Estimated by a model fitted to DFT

cubic Sc2O3, Li_Sc-Re_Sc complex by ML-estimated HSE06 => binding energy (positive if they attract) (Fermi level at mid-gap) 1.28 eV
zinc-blende ZnSe, complex of a B_Zn substitution and a Lu atom occupying a Zn site by ML-estimated HSE06 (remark: shallow levels aren't counted) => transition level above valence band (+2/0) 2.01 eV
antiferrodistortive SrTiO3, complex of a Ge atom occupying a Ti site and Ni on the Ti site by ML-HSE06 (remark: shallow levels aren't counted) => energy of the 0/-1 transition above the valence band top 0.98 eV
tin monoxide (P4/nmm), vanadium interstitial migration, tetragonal, charge state +2 by surrogate DFT-r2SCAN => migration barrier 1.08 eV
polar orthorhombic HfO2, Cd on Hf's site next to Sr on Hf's site by ML-predicted HSE06 => energy gain upon Cd_Hf(0) + Sr_Hf(0) → Cd_Hf–Sr_Hf(0) 0.97 eV
ZrO2 (P21/c), interstitial Sc [+3], monoclinic by estimated r2SCAN => rate-limiting migration barrier 2.34 eV
wurtzite AlN (P63mc), P in place of one Al atom next to Si on the Al site by ML-predicted HSE06 => neutral-state association energy 1.45 eV
InGaZnO4 (P2/m), As_Zn-Sn_In complex, an ordered alloy by ML-estimated HSE06 => binding energy for all-neutral constituents -0.3 eV
silicon, complex of a Cl_i interstitial and a Li interstitial by ML-HSE06 (remark: shallow levels aren't counted) => thermodynamic +1/0 level above the valence band 0.82 eV
quartz (SiO2) (P3221), interstitial N beside Ge replacing a Si atom by ML-estimated HSE06 => charge-neutral pair binding energy 0.12 eV
SiC (F-43m), vacancy-mediated lanthanum diffusion, 3C, on C's site, paired with a vacancy of C, charge +3 by ML-r2SCAN => diffusion barrier 5.96 eV
zinc-blende GaAs (F-43m), complex of phosphorus on the arsenic site and interstitial nickel by surrogate HSE06 (remark: shallow levels aren't counted) => +1/0 level relative to the VBM 0.16 eV
β-Ga2O3 (C2/m), Na atom occupying a Ga site beside a C_O substitution by ML-predicted HSE06 (remark: shallow levels aren't counted) => transition level above valence band (+2/0) 3.09 eV
cubic BAs, complex of a single I atom replacing As and S on the As sublattice at nearest-neighbour separation by ML-predicted HSE06 => pair binding energy (I_As(+2) + S_As(+1) → I_As–S_As(+3)) -0.84 eV
hexagonal La2O3, Sn at a site normally held by La paired with O at an interstitial site at nearest-neighbour distance by ML-HSE06 => fixed-charge binding energy for Sn_La(+1) + O_i(-2) → Sn_La–O_i(-1) 0.88 eV
wurtzite ZnO (P63mc), C atom occupying an O site next to a vacant O site by ML-predicted HSE06 => complex binding energy with E_F at mid-gap 0.38 eV